At the ML-r2SCAN+rVV10 level, V(110) on a Li2CO3(001) substrate (remark: this method failed a lab check) shows a work of separation of 0.7 J/m². According to ML-r2SCAN+rVV10, Rh(111) on a Ti-terminated CaTiO3(010) substrate (remark: this method failed a lab check) has a work of separation of 1.7 J/m². At the ML-r2SCAN+rVV10 level, Rh(001) on a Ta-terminated tungsten carbide-type TaN(10−12) substrate (remark: this method failed a lab check) shows a work of separation of 5.5 J/m². According to ML-r2SCAN+rVV10, TiN(001) on a bixbyite-type In2O3(110) substrate (remark: this method failed a lab check) has a work of separation of 1.8 J/m². According to ML-r2SCAN+rVV10, Sr(001) on a La2SiO5(−101) substrate (remark: this method failed a lab check) has a work of separation of 0.8 J/m². According to ML-r2SCAN+rVV10, Ni(001) on a ZrC(110) substrate (remark: this method failed a lab check) has a work of separation of 4.5 J/m². According to ML-r2SCAN+rVV10, CuAu(101) on a HfSi(111) substrate (remark: this method failed a lab check) has a work of separation of 2.7 J/m². At the ML-r2SCAN+rVV10 level, Nb(110) on N-ended MoN(11−20) (δ-MoN structure) (remark: this method failed a lab check) shows a work of separation of 4.2 J/m². At the ML-r2SCAN+rVV10 level, Ba(110) on a corundum-type Ga2O3(01−12) substrate (remark: this method failed a lab check) shows a work of separation of 2.0 J/m². According to ML-r2SCAN+rVV10, Li(110) on a baddeleyite-type ZrO2(−111) substrate (remark: this method failed a lab check) has a work of separation of 1.3 J/m². According to ML-r2SCAN+rVV10, Co(0001) on a Ti-terminated Ti2SnC(0001) substrate (remark: this method failed a lab check) has a work of separation of 4.9 J/m². According to ML-r2SCAN+rVV10, Pd(001) on a Ni2B(112) substrate (remark: this method failed a lab check) has a work of separation of 4.0 J/m². At the ML-r2SCAN+rVV10 level, Co(0001) on a rutile-type SiO2(100) substrate (remark: this method failed a lab check) shows a work of separation of 0.5 J/m². According to ML-r2SCAN+rVV10, W(110) on OsB2(210) (ruthenium diboride structure) (remark: this method failed a lab check) has a work of separation of 4.6 J/m². At the ML-r2SCAN+rVV10 level, Cu(111) on an Al-terminated Ta2AlC(0001) substrate (remark: this method failed a lab check) shows a work of separation of 3.6 J/m². At the ML-r2SCAN+rVV10 level, Ag(111) on a PtSi(111) substrate (remark: this method failed a lab check) shows a work of separation of 2.2 J/m².